Machine-learning estimates, not calculations

| Compound | Case | Functional | Remark | Ε(+1/0) − E_V [eV] |
|---|---|---|---|---|
| α-quartz SiO2 | nearest-neighbor pair of niobium on the silicon site and silver in place of one silicon atom | surrogate HSE06 | shallow levels aren't counted | 0.87 |